ML-r2SCAN+rVV10 predicts that C2H10F7O2Sn (C2/c) has an estimated least direct gap with spin-orbit coupling of 5.90 eV.
ML-r2SCAN with HSE06 band edges gives a Hf5Si3/ZnS (001) Schottky junction (remark: this method failed a lab check) a hole barrier of 2.36 eV.